crystal  symmetry  method  imaginary part of the dielectric constant due to interband transitions at 1 eV
hexagonal Ti6ZnCrSe8S8  P-62m  ML-r2SCAN+rVV10  7.8
tetragonal La2Zn4Mg3Sb  P-4m2  ML-r2SCAN  34.7